Estimates, from a fitted model

# ML-estimated lattice constant c [Angstrom]; ML-estimated Young's modulus [GPa]; ML-estimated average atomic volume [Å³]; ML-estimated bulk modulus [GPa]; ML-estimated highest optical phonon frequency [meV]
ZrRu4As2 (P42/mnm): 3.919 224 15.0 204 38.7
Ti0.657Ni0.219Fe1.914Mo0.21 (P63/mmc): 8.27 222 12.6 188 43.8
trigonal K2HfGe3O9 (P-3c1, #165): 10.05 102 14.8 73 113
tetragonal Er2Ba2GeO7 (P-421m, #113): 5.95 144 15.4 122 93.3
tetragonal MoH4C6Br3 (I41/a, #88): 9.45 15.5 16.0 10.8 395
tetragonal La2PtO4 (I4/mmm, #139): 12.52 164 14.9 147 71.7
rhombohedral B2NiO6Pb (R-3, #148): 16.23 184 9.9 155 151
tetragonal Ca2Fe0.47Ru0.53O4 (I4/mmm, #139): 13.68 162 12.4 133 88.5
hexagonal Sn2.952Pd0.954Au1.4658Ir0.6282 (P63/mmc, #194): 9.13 96 20 108 24.4
trigonal Al2Ge2Sm (P-3m1, #164): 6.42 94 21 76 41.9
CuFe0.98Mn0.02O2 (R-3m): 18.37 127 11.4 153 84.4
Y3NiGaSe7 (P63): 5.92 77 23 61 35.3
tetragonal Zr4C4Mo (I4/m, #87): 5.30 336 13.6 195 80.9
tetragonal Sc(TiGe)2 (I4/mmm, #139): 7.90 176 17.4 113 40.9
Ga2.02Ge0.98Fe (P42/mnm): 6.00 162 15.8 106 40.1
Er2IrO2 (I4/mmm): 10.02 176 15.3 167 63.3
DyTiLiO4 (P4/nmm): 11.04 167 11.7 124 97.8
tetragonal ZrNbSi (I4/mmm, #139): 8.72 232 17.8 150 47.2
tetragonal InTe2Br5 (I4/mcm, #140): 12.69 20.0 34 15.2 27.9
hexagonal InEr3FeS7 (P63, #173): 6.53 80 21 69 48.2
rhombohedral LiNb0.1O3Ta0.9 (R3c, #161): 14.53 199 10.6 133 113
hexagonal CeIrPb (P-62m, #189): 4.651 110 23 109 22.9
tetragonal Nb5Ge4Pd4 (I4/m, #87): 4.104 196 15.8 184 34.9
Eu0.9Cu1.1O3 (P63cm): 8.80 148 12.1 140 76.9
Y2TaAsO8 (I41/a): 11.77 196 11.9 172 103
tetragonal PbZr0.23Ti0.77O3 (P4mm, #99): 5.07 108 13.2 76 96.6
tetragonal TmSb2Pt10 (P4/nmm, #129): 9.25 167 16.6 212 24.7
hexagonal MgTlAu (P-62m, #189): 3.753 55 21 65 25.0
hexagonal CoNi6Bi2 (P-62m, #189): 4.714 129 13.7 144 30.9
trigonal Te2Cu0.97Pd0.03 (P-3m1, #164): 7.42 52 24 48.2 22.3
YCu2Ge2 (I4/mmm): 10.56 139 16.7 101 35.8
hexagonal Sb6NiTe2 (P-62m, #189): 8.77 60 27 48.6 23.4